A fitted model's guesses for real and hypothetical materials (not simulated directly)

ruthenium aluminide (110)/single-layer tin diselenide contact; ML-r²SCAN+rVV10; unrelaxed work of adhesion: 4.93 J/m^2
silver(111)/single-layer tungsten disulfide contact; ML-r²SCAN+rVV10; unrelaxed work of adhesion: 0.63 J/m^2
niobium(110)/single-layer molybdenum diselenide contact; ML-r²SCAN+rVV10; unrelaxed work of adhesion: 1.70 J/m^2
zirconium carbide (100)/single-layer MoSi2N4 contact; ML-r²SCAN+rVV10; unrelaxed work of adhesion: 0.39 J/m^2
tungsten(100)/single-layer arsenene contact; ML-r²SCAN+rVV10; unrelaxed work of adhesion: 5.23 J/m^2
iridium oxide (110)/single-layer WSSe (Se side down) contact; ML-r²SCAN+rVV10; unrelaxed work of adhesion: 0.51 J/m^2
Td-MoTe2/single-layer zirconium disulfide contact; ML-r²SCAN+rVV10; unrelaxed work of adhesion: 0.27 J/m^2
monolayer MoSSe (S side down) on TiN(100); ML-r²SCAN+rVV10; unrelaxed work of adhesion: 0.82 J/m^2